compound & space group & method & remark & result \\
\hline
NbV5 & Cmmm, #65 & ML-r²SCAN & - & predicted bandgap energy 0.00 eV \\
stack of two CuBr(OH) monolayers & - & ML-r2SCAN+rVV10 & this method failed a lab check & separation energy per unit area 0.389 J/m2 \\